Estimated by a model fitted to DFT

{"formula": "hafnium (0001) (P6₃/mmc) covered by titanium trialuminide (101) (I4/mmm)", "xc": "surrogate r2SCAN+rVV10", "ideal work of separation (W_sep) [J/m^2]": 3.5}
{"formula": "osmium (0001)/rutile-type silica (100) interface", "xc": "surrogate r2SCAN+rVV10", "remark": "this method failed a lab check: a work of adhesion's change between two substrates", "separation work [J/m^2]": 0.46}
{"formula": "P4/nmm InBi(001) on Fm-3m NaI(100)", "xc": "surrogate r2SCAN+rVV10", "remark": "this method failed a lab check: work of separation", "ideal work of separation (W_sep) [J/m^2]": 0.19}
{"formula": "bismuth oxyselenide (112) (I4/mmm) covered by praseodymium (0001) (P6₃/mmc)", "xc": "surrogate r2SCAN+rVV10", "remark": "this method failed a lab check: work of separation", "ideal work of separation (W_sep) [J/m^2]": 2.39}
{"formula": "I41/a CaWO4(001) on Fm-3m Cs2SnCl6(100)", "xc": "surrogate r2SCAN+rVV10", "ideal work of separation (W_sep) [J/m^2]": 0.23}
{"formula": "Pt(001) on B-ended W2B(001) (CuAl2 structure)", "xc": "surrogate r2SCAN+rVV10", "remark": "this method has passed no lab check, and failed one on pairs that react", "separation work [J/m^2]": 4.87}
{"formula": "silver gallium selenide (101) (I4̄2d) covered by thorium dioxide (111) (Fm3̄m)", "xc": "surrogate r2SCAN+rVV10", "ideal work of separation (W_sep) [J/m^2]": 0.73}
{"formula": "sodium iodide (100) (Fm3̄m) covered by osmium (0001) (P6₃/mmc)", "xc": "surrogate r2SCAN+rVV10", "remark": "this method failed a lab check: work of separation", "ideal work of separation (W_sep) [J/m^2]": 0.54}
{"formula": "Pm-3m RuAl(110) on Pna21 BiInO3(010)", "xc": "surrogate r2SCAN+rVV10", "remark": "this method failed a lab check: work of separation", "ideal work of separation (W_sep) [J/m^2]": 2.15}
{"formula": "NiAl(110) on YF3(001) (β-YF3 structure)", "xc": "surrogate r2SCAN+rVV10", "remark": "this method failed a lab check: a work of adhesion's change between two substrates", "separation work [J/m^2]": 0.64}
{"formula": "Fd-3m YNi2(110) on Pm-3n V3Sb(110)", "xc": "surrogate r2SCAN+rVV10", "ideal work of separation (W_sep) [J/m^2]": 5.49}
{"formula": "molybdenum diselenide (0001) (P6₃/mmc) covered by molybdenum dioxide (010) (P2₁/c)", "xc": "surrogate r2SCAN+rVV10", "remark": "this method failed a lab check: work of separation", "ideal work of separation (W_sep) [J/m^2]": 0.31}
{"formula": "tantalum disilicide (101̄0) (P6₄22) covered by rhodium monotelluride (101̄1) (P6₃/mmc)", "xc": "surrogate r2SCAN+rVV10", "ideal work of separation (W_sep) [J/m^2]": 3.44}
{"formula": "Ru₂Si (100) (Pnma) covered by platinum digermanide (010) (Pnnm)", "xc": "surrogate r2SCAN+rVV10", "ideal work of separation (W_sep) [J/m^2]": 3.62}
{"formula": "Pm-3m Ni3Si(111) on P-62m CaAgAs(10-10)", "xc": "surrogate r2SCAN+rVV10", "remark": "this method failed a lab check: work of separation", "ideal work of separation (W_sep) [J/m^2]": 2.41}
{"formula": "hafnium oxide (111) (Fm3̄m) covered by potassium aurate (001) (Pmmm)", "xc": "surrogate r2SCAN+rVV10", "ideal work of separation (W_sep) [J/m^2]": 0.34}
{"formula": "AlGaAs₂ (100) (P4̄m2) [zincblende (110)] covered by technetium (101̄1) (P6₃/mmc)", "xc": "surrogate r2SCAN+rVV10", "remark": "this method failed a lab check: work of separation", "ideal work of separation (W_sep) [J/m^2]": 2.96}
{"formula": "lithium triborate (100) (Pna2₁) covered by silver (110) (Fm3̄m)", "xc": "surrogate r2SCAN+rVV10", "remark": "this method failed a lab check: work of separation", "ideal work of separation (W_sep) [J/m^2]": 0.65}
{"formula": "PdCoO₂ (011̄5) (R3̄m) covered by molybdenum ditelluride (001) (P2₁/m)", "xc": "surrogate r2SCAN+rVV10", "ideal work of separation (W_sep) [J/m^2]": 1.25}
{"formula": "holmium oxide (100) (Ia3̄) covered by molybdenum digermanide (101) (Pnma)", "xc": "surrogate r2SCAN+rVV10", "remark": "this method failed a lab check: work of separation", "ideal work of separation (W_sep) [J/m^2]": 1.35}
{"formula": "Cu₂SnTe₃ (010) (Imm2) covered by niobium-germanium (110) (Pm3̄n)", "xc": "surrogate r2SCAN+rVV10", "ideal work of separation (W_sep) [J/m^2]": 3.1}
{"formula": "SrAgP (101̄0) (P6₃/mmc) covered by Ba₃In₂O₆ (001) (I4/mmm)", "xc": "surrogate r2SCAN+rVV10", "ideal work of separation (W_sep) [J/m^2]": 0.84}
{"formula": "trimolybdenum silicide (100) (Pm3̄n) covered by ScPt₃ (100) (Pm3̄m)", "xc": "surrogate r2SCAN+rVV10", "ideal work of separation (W_sep) [J/m^2]": 4.36}
{"formula": "yttrium scandate (001) (Pnma) covered by PtIn₂ (110) (Fm3̄m)", "xc": "surrogate r2SCAN+rVV10", "remark": "this method failed a lab check: work of separation", "ideal work of separation (W_sep) [J/m^2]": 1.15}